Provenance: each value below was estimated by a machine-learned model emulating the named method, and none was calculated or measured. Some random noise has been added.

With exchange and correlation described by ML-predicted HSE06, the binding energy of the added interstitial for the complex formed when Ru at an interstitial site joins the dopant-decorated vacancy Sb2V in Ge (remark: all defects neutral) is about 2.96 eV.
Based on ML-predicted r2SCAN+rVV10, the interfacial work of separation for Ir(001) on TiN(001) (rock salt structure) with 8.7 atoms/nm² of B where the two meet (remark: this method has passed no lab check, and failed one on pairs that react) is estimated at 3.17 J/m².
The short answer is that the ML-predicted r2SCAN segregation energy (negative when the best interface site is more stable than a site inside the semiconductor) for interstitial Al at the buried interface of Ir (fcc)-covered Si(110) (remark: an idealized interface) is -3.47 eV.
Result for a pair of adjacent defects in germanium comprising Co substituting for Ge and the V_Ge defect, ML-predicted HSE06 level, defect binding energy (pair and separate parts all uncharged, positive means bound): 1.4 eV.
The entry for the Pt(111)/B-type pentoxide-type Nb2O5(111) interface after the addition of 9.9e14 atoms/cm² of O (remark: not checked against measurements) records the ML-predicted r2SCAN relaxed adhesion energy (work per area to split the interface, minimized over which surface keeps the impurity) as 0.2 J/m2.
Property: interfacial segregation energy; system: the Y5Ge3/Si(111) interface with B at an interstitial site (remark: an idealized interface); ML-predicted r2SCAN value: -3.3 eV.
Entry for the 1NN complex of H on the Ge sublattice with an interstitial N atom in germanium (remark: all defects neutral): ML-predicted HSE06 pairwise binding energy = 2.4 eV.
In the ML-predicted HSE06 description of Ti substituting for Ge paired with Cd substituting for Ge at nearest-neighbour distance in Ge, the neutral complex binding energy is 0.5 eV.
For a system consisting of substitutional Bi on the Si site located at the Si(001)/amorphous Sc0.8Y0.2O1.5 boundary (remark: an idealized interface; a learned potential made the glass), the ML-predicted r2SCAN segregation energy per dopant atom is -0.45 eV.
In the ML-predicted r2SCAN description of the PtGe2/Ge(111) interface with the Sb_Ge substitutional defect (remark: an idealized interface), the segregation energy (dopant energy at the best interface site minus that inside the semiconductor) is about -1.2 eV.
In the case of a pair of adjacent defects in HfO2 (Pca21) comprising the N_i defect and the Sc_i defect, the neutral-state binding energy from ML-predicted HSE06 is 4.76 eV.
For the attachment energy (one extra neutral interstitial joining a neutral cluster, positive if bound) of the vacancy-dopant cluster Be4V in Ge (Fd-3m) with an interstitial Mo atom attached, ML-predicted HSE06 yields 1.15 eV.
When C at an interstitial site at the buried interface of Sc-covered Ge(111) (remark: an idealized interface) is treated with ML-predicted r2SCAN, the segregation energy is -3.9 eV.
The short answer is that the ML-predicted r2SCAN dopant segregation energy (best interface site relative to the semiconductor interior, negative if the interface is preferred) for an interstitial Zn atom at an interface site in the amorphous HfO2/Si3Ge(001) stack (remark: an idealized interface; a learned potential made the glass) is -2.35 eV.
The ML-predicted HSE06 data give the complex binding energy (sum of the two neutral formation energies minus that of the neutral pair) for a pair of adjacent defects in SiGe (F-43m) comprising the Pt_i defect and N at a site normally held by Si as about 1.3 eV.
The ML-predicted r2SCAN functional places the dopant segregation energy (positive if the dopant prefers the semiconductor interior to every interface site) for Sn on the Si sublattice at the buried interface of TiN-covered Si(111) (remark: an idealized interface) at about -0.9 eV.
